Estimates for ideal, clean interfaces

Formula & Theory & Ideal work of separation (W_sep) [J/m2] \\
\hline
RuAl (110)/TmAu (110) & ML-r2SCAN+rVV10 & 3.4 \\